# A fitted model's guesses

Compound & Functional & Remark & Interfacial work of separation [J/m²] \\
\hline
bilayer HfZrS$_{6}$ & ML-r²SCAN+rVV10 & this method failed a lab check & 0.325 \\
bilayer Pt$_{2}$AsTe$_{2}$ & ML-r²SCAN+rVV10 & this method failed a lab check & 0.457 \\
bilayer KGa3H3O3 & ML-r²SCAN+rVV10 & this method failed a lab check & 0.295 \\
bilayer CuO$_{3}$AsH$_{4}$I & ML-r²SCAN+rVV10 & this method failed a lab check & 0.297 \\
bilayer Ge2Mo3Te5 & ML-r²SCAN+rVV10 & this method failed a lab check & 0.349 \\
bilayer ZrSeS & ML-r²SCAN+rVV10 & this method failed a lab check & 0.278 \\
bilayer GaOCl & ML-r²SCAN+rVV10 & this method failed a lab check & 0.213 \\
bilayer TaSe$_{2}$ & ML-r²SCAN+rVV10 & this method failed a lab check & 0.359 \\
bilayer NaSbO2 & ML-r²SCAN+rVV10 & this method failed a lab check & 0.317 \\
bilayer ZnSb$_{2}$O$_{3}$I$_{2}$ & ML-r²SCAN+rVV10 & this method failed a lab check & 0.257 \\
bilayer TaOBr$_{2}$ & ML-r²SCAN+rVV10 & this method failed a lab check & 0.234 \\
bilayer TaSe$_{2}$I$_{2}$ & ML-r²SCAN+rVV10 & this method failed a lab check & 0.233 \\